ML estimates for real and hypothetical materials

compound	symmetry	system	theory	remark	result
non-crystalline S0.54Sb0.2Ge0.17As0.09	-	-	ML-r2SCAN+D3	a learned potential made the glass	predicted gap without tail states 1.91 eV
cubic Ba2NpTiO6	#225	-	ML-r2SCAN, quasi-harmonic to first order	-	direction-averaged linear expansion coefficient αL(300 K) computed with the r2SCAN functional 8.5 10⁻⁶/K
Aea2 Si2CN4(100) on top of P-4m2 AlInP2(100) [zincblende (110)]	-	-	ML-r2SCAN+rVV10 with HSE06 band edges	-	valence band lineup (Si2CN4 measured from AlInP2) -1.49 eV
Rh dissolved in Cu at 500 K	-	-	ML-r²SCAN	-	Gibbs energy of GB segregation -0.13 eV
Nb(110)/β-YF3-structured YF3(010)	-	-	ML-r2SCAN+rVV10 with HSE06 band edges	-	ΦBn 3.25 eV
HoZnSn2	P4/nmm	(110) surface	ML-r²SCAN	-	electron work function 4.08 eV
rhombohedral K4GeV6O18	#161	-	ML-r²SCAN	-	predicted band gap 2.60 eV
(11-20) hexagonal W3Te4 surface	#176	-	ML-r²SCAN	-	electron work function 4.78 eV
CsRbY3TlS6	P4/mmm	at 300 K	ML-r2SCAN+rVV10	-	κL (isotopically pure) 2.03 W m⁻¹ K⁻¹
orthorhombic CuNb2O6	#23	-	ML-r²SCAN	-	modulus of rigidity (G) 77 GPa
(010) orthorhombic Cu2Mg2O3 surface	#25	-	ML-r2SCAN+rVV10	-	electron work function 3.95 eV
non-crystalline Ge0.88In0.07W0.05	-	-	ML-r2SCAN+rVV10	a learned potential made the glass	formation energy 0.22 eV/atom
monoclinic Ag6Au2Se3S	#5	-	ML-r²SCAN	-	modulus of rigidity (G) 10.9 GPa
Y4Cu2B2S4O7	P-3m1	-	ML-r2SCAN+U	-	E_form -2.58 eV/atom
rhombohedral Mg2GaTaO6	#146	-	ML-r²SCAN	-	electron band mass 1.97 m0
Sc3W2Pb2	P3m1	-	ML-r²SCAN	-	plasma energy 2.71 eV
(110) orthorhombic Nb2O5 surface	#59	-	ML-r²SCAN	-	ionisation energy 6.97 eV
orthorhombic Ge13H10N4O	#30	-	ML-r2SCAN+rVV10	-	electron band mass 0.69 m0
Ac2HfSb2WS10	C2	neutral Hf vacancy, Hf-rich	ML-r2SCAN+rVV10	-	ΔEf 5.89 eV
cubic SrAuGe	#198	-	ML-r²SCAN	-	electrical resistivity at 300 K 76 μΩ cm
Sr3SiO	Imma	(001) surface, from the bulk band edges	ML-r²SCAN	-	ionisation energy 1.82 eV
tetragonal EuBi2O4Cl	#123	calculated at 300 K	ML-r²SCAN	-	κL (isotopically pure) 7.1 W m⁻¹ K⁻¹
Ag3Sn on SiGe(110)	-	-	ML-r2SCAN with HSE06 band edges	this method failed a lab check	ΦBn 0.81 eV
monoclinic HfAs2O7	#4	-	ML-r²SCAN	-	electron band mass 0.58 m0
non-crystalline Al0.56W0.33Ta0.11O2.1	-	-	ML-r2SCAN+rVV10	a learned potential made the glass	formation energy -2.76 eV/atom
CaTiN2	P4/nmm	-	ML-HSE	-	predicted band gap 1.90 eV
Pnma GdAlO3(100) on top of P-6m2 InSe(0001)	-	-	ML-r2SCAN+rVV10 with HSE06 band edges	4f levels left out	valence band lineup (GdAlO3 measured from InSe) -1.89 eV
(001) tetragonal ordered Ba0.5Ca0.5Pb5 surface	#115	-	ML-r²SCAN	-	electron work function 3.41 eV
ML WSi2N4 in contact with TaSe2	-	-	ML-r2SCAN+rVV10 with HSE06 band edges	this method failed a lab check	ΦBn 2.33 eV
TlNi on amorphous HfO2	-	-	ML-r²SCAN	a learned potential made the glass; this method failed a lab check	EWF 3.94 eV
trigonal InHf3Se6	#162	-	ML-HSE	-	predicted band gap 0.00 eV
Sn dissolved in Cu at 450 K	-	-	ML-r²SCAN	-	Gibbs energy of GB segregation -0.63 eV